1. SrP$_{2}$O$_{6}$ (P$\bar{3}$1m), at 300 K: ML-DFT-r2SCAN isotopically pure lattice thermal conductivity 13.3 W/(m K)
2. tin sulfide (SnS) (Pnma), chlorine-on-sulfur substitution: ML-DFT-HSE06 (remark: further charges may be stable) transition level above valence band (+1/0) 1.18 eV